Neither calculated nor measured, every value below is a machine-learned model's estimate of what the named method would find. Some random noise has been added.

For the interface between Rh(111) and β-gallia-type Ga$_2$O$_3$(010) containing an amount of chromium equivalent to 0.90 ML (remark: not checked against measurements), the ML-r²SCAN relaxed adhesion energy (work per area to split the interface, minimized over which surface keeps the impurity) is 3.06 J/m².
For the relaxed work of separation for an overlayer of Al(111) on B-terminated ZrB$_2$(0001) with oxygen impurities at 4.9e14 cm⁻² at the buried interface (remark: not checked against measurements), the ML-r²SCAN value is about 1.9 J/m².
Estimated relaxed separation energy per unit area for CuAu(101) deposited over a sheet density of 1.1e15 silicon atoms per cm² on Nb$_2$C(01$\bar{1}$1) (remark: this method has passed no lab check, and failed one on pairs that react) (ML-r2SCAN+rVV10): 2.4 J/m².
For the relaxed film-substrate work of separation of the Ag(111)-on-TiN(110) interface carrying hydrogen impurities at 1.1e15 cm⁻² (remark: this method has passed no lab check, and failed one on pairs that react), ML-r2SCAN+rVV10 yields 1.13 J/m².
ML-r2SCAN+rVV10 predicts the work of separation for a layer of Sn(100) on a substrate of KCl(001) with fluorine at 1.17 monolayer coverage sandwiched between them (remark: this method failed a lab check: a work of adhesion's change between two substrates) to be 0.35 J/m².
